{"compound": "Sr4CdO5", "space_group": "I4/m", "system": "(1 0 1)-oriented surface", "method": "ML-r²SCAN", "tensile surface stress averaged over directions [N/m]": 0.29}
{"compound": "TmPt2Si2", "space_group": "P4/nmm", "system": "(1 0 0)-oriented surface", "method": "ML-r²SCAN", "tensile surface stress averaged over directions [N/m]": 2.70}
{"compound": "Zr3GaTi", "space_group": "Cmcm", "system": "(1 3 0)-oriented surface", "method": "ML-r²SCAN", "tensile surface stress averaged over directions [N/m]": 1.82}
{"compound": "Mg2Pu3O8", "space_group": "C2/c", "system": "(0 0 1)-oriented surface", "method": "ML-r²SCAN", "tensile surface stress averaged over directions [N/m]": 0.26}
{"compound": "SrNiO2(O2)", "space_group": "P-1", "system": "(0 0 1)-oriented surface", "method": "ML-r²SCAN", "tensile surface stress averaged over directions [N/m]": 0.56}
{"compound": "rocksalt yttrium monoxide", "system": "(1 1 1)-oriented surface", "method": "ML-r²SCAN", "tensile surface stress averaged over directions [N/m]": 0.67}
{"compound": "Ag2HgSnTe2Se2", "space_group": "C2", "system": "(1 0 0)-oriented surface", "method": "ML-r2SCAN+rVV10", "tensile surface stress averaged over directions [N/m]": 0.27}
{"compound": "CeCaTl", "space_group": "P-62m", "system": "(10-10) surface", "method": "ML-r²SCAN", "tensile surface stress averaged over directions [N/m]": 0.37}
{"compound": "CdAlYbTe", "space_group": "R3m", "system": "(0001)-oriented surface", "method": "ML-r2SCAN+rVV10", "tensile surface stress averaged over directions [N/m]": 0.34}
{"compound": "CsFe2Cl6", "space_group": "C2", "system": "(1 0 -1)-oriented surface", "method": "ML-r2SCAN+rVV10", "tensile surface stress averaged over directions [N/m]": 0.01}
{"compound": "Ba3Zn7Ga4Cu8", "space_group": "I-4m2", "system": "(0 0 1)-oriented surface", "method": "ML-r²SCAN", "tensile surface stress averaged over directions [N/m]": 0.68}
{"compound": "W2AuB2", "space_group": "P4/mbm", "system": "(1 1 0)-oriented surface", "method": "ML-r²SCAN", "tensile surface stress averaged over directions [N/m]": 3.89}
{"compound": "K3Au2Br11", "space_group": "P21/c", "system": "(0 1 0)-oriented surface", "method": "ML-r2SCAN+rVV10", "tensile surface stress averaged over directions [N/m]": 0.04}
{"compound": "Ba4PtGe2O10", "space_group": "Cmce", "system": "(1 0 0)-oriented surface", "method": "ML-r²SCAN", "tensile surface stress averaged over directions [N/m]": 0.28}
{"compound": "GdPt2Ni2", "space_group": "I4/mmm", "system": "(103) surface", "method": "ML-r²SCAN", "tensile surface stress averaged over directions [N/m]": 1.68}
{"compound": "Cr3Rh", "space_group": "Pm-3n", "system": "(1 0 0)-oriented surface", "method": "ML-r²SCAN", "tensile surface stress averaged over directions [N/m]": -0.03}
{"compound": "C6H9GdO9", "space_group": "P21", "system": "(101) surface", "method": "ML-r²SCAN", "tensile surface stress averaged over directions [N/m]": 0.23}
{"compound": "MgTaGa2", "space_group": "I4/mmm", "system": "(1 1 2)-oriented surface", "method": "ML-r²SCAN", "tensile surface stress averaged over directions [N/m]": 1.91}
{"compound": "UScSb2", "space_group": "P4/nmm", "system": "(1 0 0)-oriented surface", "method": "ML-r²SCAN", "tensile surface stress averaged over directions [N/m]": 0.78}
{"compound": "CdIn2Se4", "space_group": "I-4", "system": "(101) surface", "method": "ML-r2SCAN+rVV10", "tensile surface stress averaged over directions [N/m]": 0.08}
{"compound": "U2Ti", "space_group": "P6/mmm", "system": "(10-10) surface", "method": "ML-r²SCAN", "tensile surface stress averaged over directions [N/m]": 2.16}
{"compound": "YLiMn2Se4", "space_group": "P2/m", "system": "(1 1 1)-oriented surface", "method": "ML-r²SCAN", "tensile surface stress averaged over directions [N/m]": 0.81}
{"compound": "Mg3Al2N4", "space_group": "Im-3m", "system": "(1 1 0)-oriented surface", "method": "ML-r²SCAN", "tensile surface stress averaged over directions [N/m]": 0.16}
{"compound": "Rh3PtZn4", "space_group": "R-3m", "system": "(10-11)-oriented surface", "method": "ML-r²SCAN", "tensile surface stress averaged over directions [N/m]": 1.60}